Estimates, from a fitted model

# ML-estimated band gap [eV]; ML-estimated linear thermal expansion coefficient [10⁻⁶/K]; ML-estimated melting point [kelvins]
CuAl0.31Ga0.69Te2, 1.46 9.3 1100
AgMg2InSe4 (I-42m, No. 121), 2.08 4.8 1300
Li1.6Cu0.4Se, 3.09 22.5 1200
NaLuP2Se2O9, 4.81 14.0 1100
Ta0.03Nb1.97Cu3O8, 2.49 8.2 1500
BaY0.8Tb0.2AgS3, 2.53 14.0 1600
SmEu2GaTe5 (Cmc21, No. 36), 0.98 14.7 1300
Bi0.92Y0.08VO4, 2.64 9.0 1200
Pr3Ge2Cl3O7, 4.69 11.6 1600
Cu2FeGeS3.58Se0.42 (Pmn21), 1.66 8.9 1100
Sn0.59Sr0.41S, 1.78 16.0 1200
Cu3LiTi2O6, 2.28 9.6 1500
CaTi0.44Si1.56O5, 4.22 6.1 1600
GeSe5 (Cmcm, No. 63), 1.41 20.1 590
K3Ca3PdPbF13, 3.45 20.9 1100
B0.8Ga0.2As, 1.77 4.7 1700
RbSiS3, 3.32 27.8 840
Rb2Ga3AgSe6 (C2/c, No. 15), 1.95 19.5 1100
KFeTiO4, 2.26 11.1 1500
Fe0.72Cr0.28AgSe2, 0.48 10.7 1000
ScH11O6F2, 6.97 23.1 500
Cs2InCuBr6, 1.93 30.0 740
K0.9Rb0.1S, 2.35 31.2 860
WSe0.4S1.6, 1.99 7.4 1600